Machine-learning estimates.

| formula | method | remark | valence-band offset (ZnSe minus ZnS0.3125Te0.6875) [eV] |
|---|---|---|---|
| ZnSe/ZnS0.3125Te0.6875 on a (001) Zn0.6875Mg0.3125S substrate | ML-HSE06 + SOC | this method failed a lab check | -0.93 |